According to ML-r²SCAN+rVV10, amorphous silicon yttrium magnesium oxynitride (Y/(Si+Y+Mg) = 0.22, Mg/(Si+Y+Mg) = 0.14, N/(N+O) = 0.55) (remark: a learned potential made the glass) has a formation energy of -2.11 eV/atom.
According to ML-r²SCAN+rVV10 with HSE06 band edges, MnO₂(100)/trigonal La₂O₃(0001), fit 3 has a valence offset (film less substrate) of -0.43 eV.
According to ML-HSE06, a (130)-oriented NaAs₂CuO₄ surface (Cmcm) (from the bulk band edges) has an ionization potential of 5.21 eV.
According to ML-r²SCAN, a MoNi₃ contact on GaN(101̄0) has an interface energy of 2.01 J/m².
At the ML-r²SCAN with HSE06 band edges level, a MoIr contact on SiGe(110) (remark: this method failed a lab check) shows an electron barrier of 0.72 eV.
At the ML-r²SCAN level, a ReB₂ contact on InAlAs₂(110) shows an interface energy of 2.70 J/m².
According to ML-r²SCAN, a neutral germanium vacancy (VGe) in YCoGe₂ (Cmcm) (at the Ge-rich extreme) has a formation energy of 1.63 eV.
At the ML-r²SCAN+rVV10 level, SrZrN₂(101̄4) deposited on cubic HfO₂(111) (remark: this method failed a lab check) shows a work of separation of 1.22 J/m².
According to ML-r²SCAN+rVV10, a neutral arsenic vacancy (VAs) in GeAsS₃ (P3̄1m) (at the As-rich extreme) has a formation energy of 1.54 eV.
According to ML-r²SCAN, Ba₅CaGa₄Cu₄Ag (P3̄m1) has a formation energy of -0.26 eV per atom.
According to ML-r²SCAN+rVV10 with HSE06 band edges, CsS(101)/LuVO₄(100) has a valence offset (film less substrate) of 3.29 eV.
At the ML-r²SCAN with HSE06 band edges level, Sc on Se's site in Sc3Se5 (P-1) (in the growth that favours it most) (remark: further charges may be stable) shows a formation energy with Fermi level in mid gap of 2.40 eV.
At the ML-r²SCAN level, the amorphous HfO₂–crystalline Nb₃MoC₄ interface, interfacial oxygen 7 nm⁻² (remark: a learned potential made the glass; this method failed a lab check) shows an effective work function of 4.39 eV.
According to ML-r²SCAN, a (001)-oriented Rb₄CaBi₂ surface (I4/mcm) has a surface energy of 0.21 J/m².
According to an ML model of the study of adsorption in HSE06 (starting from r²SCAN's structures), a (111)-oriented FZn surface (Pm3̄m) has an adsorption energy of S by HSE06 of 0.17 eV.
According to ML-r²SCAN+rVV10, P42/nmc ZrO2(100) on Fm-3m Li2Se(111) (remark: this method failed a lab check) has a work of separation of 1.04 J/m².